{"formula": "CdKRb₂F₆", "sg": "P2₁/c", "xc": "ML-r2SCAN", "shear modulus [GPa]": 12.5}
{"formula": "AlAgSr", "sg": "Ima2", "xc": "ML-r2SCAN", "shear modulus [GPa]": 23.0}
{"formula": "CrAl3C3", "sg": "P4/mcc", "xc": "ML-r2SCAN", "shear modulus [GPa]": 95}
{"formula": "Rh₁₃Cu₄Zn₄Al₂I", "sg": "Cm", "xc": "ML-r2SCAN", "shear modulus [GPa]": 70}